Estimated by a model fitted to DFT

Calculations on orthorhombic CuTe(001) deposited on tetragonal RbN3(001) with ML-estimated r2SCAN+rVV10 (remark: this method failed a lab check: work of separation) yield a work of separation of 0.21 J/m².
Calculations on CaF2-type NiSi2(110) deposited on β-Li3Sb(110) with ML-estimated r2SCAN+rVV10 (remark: this method failed a lab check: work of separation) yield a work of separation of 1.06 J/m².
Calculations on hexagonal WC(10-11) deposited on cubic AlP(110) with ML-estimated r2SCAN+rVV10 (remark: this method failed a lab check: work of separation) yield a work of separation of 2.4 J/m².
With ML-estimated r2SCAN+rVV10, we obtain for Fm-3m LiCl(100) on I-42m Cu2CdGeSe4(001) a work of separation of 0.24 J/m².